Formula	Symmetry	Method	Elastic constant C33 [GPa]
Cu2NiGeO5	C2/m	ML-r2SCAN+U	231
Cs2K6Te3Se9	P21/c	ML-r2SCAN+rVV10 and r2SCAN	32
Mo₈Si₃W	Immm	ML-DFT (r2SCAN)	456
GeIn₂La₅	Pbam	ML-DFT (r2SCAN)	64
F₁₀SbTa	P-1	ML-r2SCAN+rVV10	38
Gd₃HfIn₃S₈	P3₁	ML-r2SCAN+rVV10	56
Sn₂SrTe₃	P-3m1	ML-r2SCAN+rVV10	68
Ag2MnCO2F6	P-1	ML-DFT (r2SCAN)	49
HfInPt₆	P4/mmm	ML-DFT (r2SCAN)	312
HgCl2	Pnnm	ML-r2SCAN+rVV10	38
CuIn₃Y₈	P6₃mc	ML-DFT (r2SCAN)	95
Ba₂MnV	Pmc2₁	ML-DFT (r2SCAN)	29
AlSbAs3	Pnma	ML-DFT (r2SCAN)	85
Mn₉Nb₂Rh₂Sc₃W₂	P-62m	ML-DFT (r2SCAN)	212
C₁₂H₃₂N₂O₂₀P₄Cr₆	P-1	ML-r2SCAN+rVV10	50
Ca2Pd5Sn	I4/mmm	ML-DFT (r2SCAN)	140